Surrogate-model predictions for materials that may not exist:

| compound | functional | remark | electron barrier height [eV] |
|---|---|---|---|
| Ni(111)–1L GeS interface | ML-r2SCAN+rVV10 with HSE06 band edges | this method failed a lab check | 0.93 |
| monolayer WSi2N4 on NiSi2(111) | ML-r2SCAN+rVV10 with HSE06 band edges | this method failed a lab check | 1.47 |
| monolayer α-In2Se3 (octahedral In down) on NiSi2(111) | ML-r2SCAN+rVV10 with HSE06 band edges | this method failed a lab check | -0.44 |
| Ag(100)–1L GaSe interface | ML-r2SCAN+rVV10 with HSE06 band edges | this method failed a lab check | 0.60 |
| TaSe2–1L WSi2N4 interface | ML-r2SCAN+rVV10 with HSE06 band edges | this method failed a lab check | 2.33 |
| Ca2N–1L SnO interface | ML-r2SCAN+rVV10 with HSE06 band edges | this method failed a lab check | 1.60 |
| Bi(0001)–1L Bi2Te3 interface | ML-r2SCAN+rVV10 with HSE06 band edges | this method failed a lab check | -0.73 |
| monolayer HfS2 on RhTe2 | ML-r2SCAN+rVV10 with HSE06 band edges | this method failed a lab check | 0.33 |